Machine-learning estimates, not calculations

The As_Si–P_O complex in quartz (SiO2) in P3221, No. 154 was studied in ML-predicted HSE06, where its Eb ((As_Si–P_O)^2+ formed from As_Si^1+ + P_O^1+, positive means attraction) equals 0.43 eV.